Source of all values: a machine-learned model estimating the named method's output, not calculations or measurements. Some random noise has been added.

Next is Cu on a host lattice site in the first coordination shell of a substitutional C atom in Ge (Fd-3m), where ML-predicted HSE06 puts the binding energy (energy released when two neutral defects form a neutral pair) at 0.32 eV.
Note that the ML-predicted HSE06 interstitial trapping energy for the Mn interstitial attached to a vacancy whose nearest neighbours include three Sb in germanium (remark: all defects neutral) is 2.36 eV.
The incremental binding energy (separate cluster and interstitial minus the combined complex, all neutral) obtained with ML-predicted HSE06 for an extra O atom between lattice sites bound to a vacant site bordered by three Ga in substitutional positions in germanium is 3.2 eV.
With the ML-predicted HSE06 functional, the complex binding energy (sum of the two neutral formation energies minus that of the neutral pair) for SiGe with one Ru atom in place of a host Si atom sitting right next to one Sc atom in place of a host Si atom works out to 0.4 eV.
For an extra Ag atom between lattice sites as a nearest neighbour of Fe at an interstitial site in silicon, the neutral complex binding energy expected from ML-predicted HSE06 is 0.64 eV.
The ML-predicted HSE06 data give the pair binding energy for a complex of interstitial Ni and one Se atom in place of a host Ge atom at nearest-neighbour separation in Ge (Fd-3m) (remark: all defects neutral) as 0.7 eV.
The ML-predicted HSE06 defect-pair binding energy for the first-neighbour pair formed by Mn at a site normally held by Si and an interstitial vanadium atom in SiGe (remark: all defects neutral) is about 2.9 eV.
Our ML-predicted HSE06 estimate of the neutral-interstitial binding energy for the complex formed when an extra Zr atom between lattice sites joins the Ge4V cluster in silicon is 2.9 eV.
When the defect in Ge made by adding an interstitial B atom to a dopant-vacancy complex of composition S3V is treated with ML-predicted HSE06, the trapping energy (energy released when the neutral cluster binds one more neutral interstitial) is about 2.0 eV.
Going by ML-predicted HSE06, the binding energy (separated minus paired, all defects neutral) for the nearest-neighbour configuration of the Re_Ge substitutional defect and Zr on the Si sublattice in SiGe, ordered as zinc blende (the real alloy is random) should be 1.5 eV.
The entry for the Na_Si substitutional defect next to substitutional Ga on the Ge site in SiGe, ordered as zinc blende (the real alloy is random) records the ML-predicted HSE06 neutral-pair binding energy as 1.1 eV.
According to ML-predicted HSE06, the association energy (energy released on pairing, with all species neutral) for the Cr_i defect and a substitutional Ni atom side by side in silicon equals 1.9 eV.
In this work, the total binding energy (fully separated minus clustered, neutral charge states throughout) for a vacancy whose nearest neighbours include one B and one As in silicon at the ML-predicted HSE06 level is about 2.9 eV.
The table lists the ML-predicted HSE06 defect-pair binding energy (all species neutral, positive for attraction) for W at a site normally held by Ge immediately neighbouring substitutional In on the Ge site in SiGe (F-43m) as about 0.4 eV.
What does ML-predicted HSE06 give for the attachment energy (one extra neutral interstitial joining a neutral cluster, positive if bound) of the H interstitial trapped by a vacancy decorated with one Mg on adjacent substitutional sites in silicon? 2.4 eV.
Method: ML-predicted HSE06; property: incremental binding energy (separate cluster and interstitial minus the combined complex, all neutral); structure: one Na atom in an interstitial position held at a monovacancy with three Be substituted in its first shell in Si (Fd-3m); value: 3.4 eV.
Using ML-predicted HSE06, we find that the pair binding energy (energy of the isolated neutral defects minus that of the neutral pair) for interstitial Pt next to one Au atom in an interstitial position in Ge (Fd-3m) is 1.4 eV.
